amorphous Si0.7Al0.3O1.13N0.48/monolayer MoS2 by ML-r²SCAN with hybrid band edges (remark: a learned potential made the glass; this method failed a lab check) → ΔEc (Si0.7Al0.3O1.13N0.48 relative to MoS2) 2.5 eV
amorphous Nb0.6Ti0.4O2.3/Ge by ML-r²SCAN with hybrid band edges (remark: a learned potential made the glass; this method failed a lab check) → ΔEc (Nb0.6Ti0.4O2.3 relative to Ge) 1.1 eV